# Predictions of a model fitted to DFT for materials that may not exist (not simulated directly)

La4CoCu3 (P4/mmm, tetragonal)
functional: ML-r2SCAN
imaginary dielectric function ε_2 (interband only) at 0.75 eV: 35.4

MoB2Ga3 (Cmmm)
functional: ML-r2SCAN
transverse sound velocity: 3.65 km s⁻¹

hafnium disilicide (001) on top of antimony(01-15), lattice match 3
functional: ML-r2SCAN+rVV10
ΔΦ (film relative to the substrate): 0.28 eV

Ga3Al (Pm-3n)
functional: ML-r2SCAN
imaginary dielectric function ε_2 (interband only) at 2 eV: 15.6

Ca6MnO8 (Fm-3m), at 300 K
functional: ML-r2SCAN+U
percent 4-phonon contribution to τ⁻¹ of heat-carrying phonons: 3.83

K2TlPaSe4 (P2/m, monoclinic), at 300 kelvin
functional: ML-r2SCAN+rVV10
percent 4-phonon contribution to τ⁻¹ of heat-carrying phonons: 16.5

PtGe4 (I4/mmm)
functional: ML-r2SCAN
width of the hyperbolic frequency range: 0.000 eV

Co3In3Sb (R-3m)
functional: ML-r2SCAN
figure of merit ρ_0λ: 20.7 ×10⁻¹⁶ Ω m²

Ga2Al4O9 (P-3c1), interstitial Ag
functional: ML-r2SCAN, against HSE06's band edges
energy separation between the deepest defect level and the nearest band edge: 1.80 eV

silver gallate (AgGaO2) (Pna21, orthorhombic), (100) surface plane
functional: ML-r2SCAN
occupied surface-state energy referenced to the valence band top: 0.325 eV

Ce2CrC3 (Immm, orthorhombic)
functional: ML-r2SCAN
logarithmic derivative of the magnetic moment with respect to volume: 4.01

Lu3Mn3Ag6Sb2 (Cmcm, orthorhombic)
functional: ML-r2SCAN
imaginary dielectric function ε_2 (interband only) at 1.25 eV: 26.3

Mg2Sc3Zn3Sn4Ir4 (P3m1)
functional: ML-r2SCAN
stiffness coefficient c12: 101 GPa

CrNbO4 (P2/c)
functional: ML-HSE06
reflectivity below the band gap: 0.158

La6YMg3Ag5Te16 (Pmmm)
functional: ML-r2SCAN+rVV10
stiffness coefficient c44: 22.5 GPa

K2Ti3YCl8 (P-1)
functional: ML-r2SCAN
Young's modulus: 24.5 GPa